{"compound": "Na14Cd2Te9", "space_group": "P-3, trigonal", "system": "F_{Te} defect", "method": "ML-r²SCAN with HSE06 band edges", "remark": "further charges may be stable", "ε(1+/0) − Ev [eV]": 1.76}
{"compound": "Mg2CaSe3", "space_group": "Cc, monoclinic", "system": "V_{Se}^{0} defect, Se-rich conditions", "method": "ML-r²SCAN+rVV10", "defect formation energy [eV]": 4.44}
{"compound": "AlMo4N5", "space_group": "R3m", "method": "ML-r²SCAN", "ΔEf [eV atom⁻¹]": -0.65}
{"compound": "Y3Mn7Tl4 (123) surface", "space_group": "Immm, orthorhombic", "method": "ML-r²SCAN", "specific surface energy [J/m2]": 1.09}